Machine-learning estimates for possibly hypothetical materials.

Compound	Symmetry	Theory	Debye temperature from the first moment of the phonon density of states [K]
La2BeS4	P-3	ML-r²SCAN	421
aluminum antimonate	P3121, #152	ML-r²SCAN	840